Surrogate-model predictions

HfO2 (Pca21), C on O's site next to Fe on Hf's site
functional: ML-estimated HSE06
E_bind (positive if bound) for C_O²⁻ + Fe_Hf⁻ → (C_O-Fe_Hf)³⁻: -0.03 eV

theta-Al2O3 (C2/m), Zr on Al's site next to interstitial H
functional: ML-HSE06
E_bind (positive if bound) for neutral defects: 3.72 eV

4H-SiC, B–F complex (B_C–Fᵢ)
functional: ML-predicted HSE06
E_bind (positive if bound) for Fermi level at the conduction band minimum: -0.35 eV

zinc blende InP, F–F complex (Fᵢ–Fᵢ)
functional: surrogate HSE06
E_bind (positive if bound) for Fermi level at the valence band maximum: 0.47 eV

hexagonal GaN, O–Re complex (ON–ReGa)
functional: surrogate HSE06
E_bind (positive if bound) for O_N⁺ + Re_Ga⁺ → (O_N-Re_Ga)²⁺: -0.53 eV

w-AlN, Fe–Li complex (FeAl–LiAl)
functional: ML-HSE06
E_bind (positive if bound) for Fe_Al⁰ + Li_Al²⁻ → (Fe_Al-Li_Al)²⁻: 0.23 eV

monoclinic ZrO2 (P21/c), Nb on Zr's site next to Zn on Zr's site
functional: ML-predicted HSE06
E_bind (positive if bound) for Nb_Zr⁺ + Zn_Zr⁻ → (Nb_Zr-Zn_Zr)⁰: 0.44 eV

cubic Y₂O₃, Ge–P complex (GeY–PO)
functional: ML-estimated HSE06
E_bind (positive if bound) for Ge_Y⁺ + P_O⁺ → (Ge_Y-P_O)²⁺: 1.79 eV

ordered Hf₀.₅Zr₀.₅O₂ (Pc), Li–O complex (Li_Zr–Oᵢ), alloy with ordered site occupancy
functional: estimated HSE06
E_bind (positive if bound) for Fermi level in the middle of the gap: -0.15 eV

diamond cubic Si (Fd-3m), Ge on Si's site next to Mg on Si's site
functional: ML-estimated HSE06
E_bind (positive if bound) for Ge_Si⁰ + Mg_Si⁰ → (Ge_Si-Mg_Si)⁰: 0.31 eV

h-BN, Cd–H complex (Cd_B–Hᵢ)
functional: ML-estimated HSE06
E_bind (positive if bound) for Cd_B⁰ + Hᵢ⁺ → (Cd_B-Hᵢ)⁺: 1.7 eV

bixbyite In₂O₃, Zn–Cu complex (Zn_In–Cuᵢ)
functional: ML-HSE06
E_bind (positive if bound) for neutral defects: 2.77 eV

diamond-cubic Ge (Fd3̄m), Zn–Zn complex (ZnGe–ZnGe)
functional: ML-estimated HSE06
E_bind (positive if bound) for Zn_Ge²⁻ + Zn_Ge²⁻ + 2 h⁺ → (Zn_Ge-Zn_Ge)²⁻: -0.26 eV

β-Si₃N₄, Ca–P complex (CaSi–PSi)
functional: estimated HSE06
E_bind (positive if bound) for Ca_Si⁻ + P_Si⁺ → (Ca_Si-P_Si)⁰: 1.26 eV

Si2N2O (Cmc21), Mn on Si's site next to a vacancy of N
functional: surrogate HSE06
E_bind (positive if bound) for neutral defects: 3.04 eV

cubic BAs (F4̄3m), Ba–Cu complex (Ba_B–Cuᵢ)
functional: ML-estimated HSE06
E_bind (positive if bound) for neutral defects: 1.75 eV